Estimated by a model fitted to DFT

Formula	Theory	Remark	Interface separation energy [J m-2]
L10 MnPt(001)/orthorhombic PdSi(101) interface	ML-predicted r²SCAN+rVV10	-	3.3
L10 NbIr(101)/hexagonal Si3N4(10-10) interface	ML-predicted r²SCAN+rVV10	this method failed a lab check: work of separation	3.2
C15 MgCu2(100)/tetragonal W5Si3(100) interface	ML-predicted r²SCAN+rVV10	-	3.3
tetragonal MnAl(001)/cubic CaTe(100) interface	ML-predicted r²SCAN+rVV10	this method failed a lab check: work of separation	1.1